Properties predicted by machine learning for materials that may not exist.

[ML-r²SCAN] TiPN3 (C2/c) (remark: without LO-TO splitting): highest Γ-point phonon frequency = 1058 cm-1
[ML-r²SCAN] ErGa3C3 (erbium gallium carbide) (P63/mmc, hexagonal) (remark: without LO-TO splitting): highest Γ-point phonon frequency = 815 cm-1